ML-r²SCAN with HSE06's shift gives (P2O5)0.942(ZrO2)0.058 glass (remark: a learned potential made the glass; this method failed a lab check) a predicted optical band gap (Tauc) of 6.51 eV.

ML-r²SCAN with HSE06's shift predicts that amorphous Hf47Al32Sn21 oxynitride with 45% N (remark: a learned potential made the glass; this method failed a lab check) has a predicted optical band gap (Tauc) of 3.21 eV.

ML-r²SCAN with HSE06's shift predicts that Si0.89Zr0.11O0.839N0.774 glass (remark: a learned potential made the glass; this method failed a lab check) has a predicted optical band gap (Tauc) of 3.86 eV.

ML-r²SCAN with HSE06's shift predicts that Mg29Ge26As45 glass (at.%) (remark: a learned potential made the glass; this method failed a lab check) has a predicted optical band gap (Tauc) of 1.36 eV.